Formula; Symmetry; System; Theory; Remark; Result
Rb2LiMoF6; C2; -; ML-r²SCAN+U; -; hole effective mass 23.0 m₀
NiAs on SiGe(110); -; -; ML-r2SCAN; -; interfacial energy 0.73 J/m^2
interface of In0.75Al0.25As0.75P0.25 with Zn0.625Mg0.375Se, pseudomorphic on InP(001); -; -; ML-HSE06 with spin–orbit coupling; this method failed a lab check; conduction band discontinuity ΔEc (positive if higher in Zn0.625Mg0.375Se) 0.42 eV
LaLi3P2S8; C2/c; -; ML-r2SCAN; -; hole effective mass 1.76 m₀
Ti2InRhO3; R3m; (01-18) surface; ML-r2SCAN; -; WF 3.78 eV
strontium disulfide (001)/hexagonal boron nitride (0001) junction; -; -; ML-r²SCAN+rVV10 with HSE06 band edges; -; valence band discontinuity ΔEv (positive if higher in SrS2) 0.30 eV
Ag2Al3Cu4Sb3; Pm; -; ML-r2SCAN; -; intrinsic resistivity at 300 K 19.0 micro-ohm cm
NaSn3Te4; Cmmm; -; ML-r²SCAN+rVV10; -; bulk elastic modulus 42.2 GPa
zinc hexafluorostannate; R-3; Al_Sn; ML-r²SCAN with HSE06 band edges; further charges may be stable; ε(0/−) − Ev 2.60 eV
Sr3Ag2S4; C2/m; -; ML-r²SCAN+rVV10; without LO-TO splitting; highest phonon wavenumber at q = 0 (without LO–TO splitting) 272 cm-1
Ag2CdS3SeSn; Cm; In_Cd; ML-HSE06; further charges may be stable; ε(+/0) − Ev 1.10 eV
H2O4SiZn; C2; -; ML-B3LYP; -; formation energy per atom -1.95 eV per atom
tantalum(110) contact on bismuth scandate (010); -; -; ML-r²SCAN+rVV10 with HSE06 band edges; this method failed a lab check; n-type barrier height 0.76 eV
amorphous ZrScSiOx (Zr:Sc:Si = 49:26:25); -; -; ML-r2SCAN; a learned potential made the glass; total dielectric constant (electronic + ionic) 16.4
Zr3Au2; P4/mmm; (102) surface; ML-r2SCAN; -; surface formation energy 1.60 J/m^2
antimony(0001) on an anti-rutile-structured dititanium nitride (101) substrate; -; -; ML-r²SCAN+rVV10; this method failed a lab check; work of separation (WoS) 1.94 J/m^2
CuLu3O5; P2_1/c; -; ML-r2SCAN; -; direction-averaged phonon thermal conductivity of the isotopically pure crystal at 300 K from the Boltzmann transport equation with r2SCAN 4.7 W/m-K
a-N0.8Sc0.2O2.3 on top of gallium nitride; -; -; ML-r²SCAN with hybrid band edges; "a learned potential made the glass; this method failed a lab check"; electron tunneling barrier 2.59 eV
Mn2Pd2Th; I4/mmm; -; ML-r2SCAN; -; intrinsic resistivity at 300 K 48 micro-ohm cm
NbMn2B; Cmcm; (010) surface; ML-PBEsol; -; surface formation energy 3.28 J/m^2
AsIn4Sb3 (1 1 2) surface; I-42m; -; ML-r²SCAN+D4; -; ionisation energy 4.82 eV
Y3Ga5O12; Ia-3d; (110) surface, from the bulk band edges; ML-r2SCAN; -; ionisation energy 7.21 eV
BaS3Se; Pnma; -; ML-r²SCAN+rVV10; -; direction-averaged phonon thermal conductivity of the isotopically pure crystal at 300 K from the Boltzmann transport equation with r2SCAN 1.20 W/m-K
AcNY2Zr; P4/mmm; -; ML-r2SCAN; -; estimated bandgap 0.00 eV